Surrogate-model predictions

At the ML-r2SCAN+rVV10 level, an YNi2(110) (Fd-3m)/V3B4(001) (Immm) stack shows a work of separation per unit area of 4.38 J/m2.

At the ML-r2SCAN+rVV10 level, a MoGe2(001) (Pnma)/ZnSnP2(110) (I-42d) stack (remark: this method failed a lab check: work of separation) shows a work of separation per unit area of 2.15 J/m2.

According to ML-r2SCAN+rVV10, a Ta(110) (Im-3m)/Sm2O2S(01-11) (P-3m1) stack (remark: this method failed a lab check: work of separation) has a work of separation per unit area of 2.18 J/m2.

At the ML-r2SCAN+rVV10 level, a BaMgF4(010) (Cmc2_1)/GeO2(110) (P4_2/mnm) stack shows a work of separation per unit area of 0.49 J/m2.

According to ML-r2SCAN+rVV10, a Nb3Sn(100) (Pm-3n)/Zr5Te4(110) (I4/m) stack has a work of separation per unit area of 1.77 J/m2.

At the ML-r2SCAN+rVV10 level, the Y2Si2O7(111)/Sb(0001) interface (remark: this method failed a lab check: a work of adhesion's change between two substrates) shows an interface separation energy of 0.35 J/m2.

At the ML-r2SCAN+rVV10 level, a PtGe(001) (Pnma)/GdTaO4(001) (P2/c) stack (remark: this method failed a lab check: work of separation) shows a work of separation per unit area of 0.91 J/m2.

At the ML-r2SCAN+rVV10 level, a Sc2Te3(001) (Fddd)/SiO2(001) (I-42d) stack shows a work of separation per unit area of 1.1 J/m2.